# Predictions of a model fitted to DFT for known or invented materials

Within ML-r²SCAN+rVV10, CuSn2Bi10Sb5 (P2/m, no. 10) is found to have a bulk elastic modulus of 44.0 GPa. The point defect C_O in PdSeO4 (C2/c, no. 15) was studied in ML-HSE06 hybrid DFT (remark: further charges may be stable), where its transition level ε(+/0) measured from the VBM equals 0.70 eV.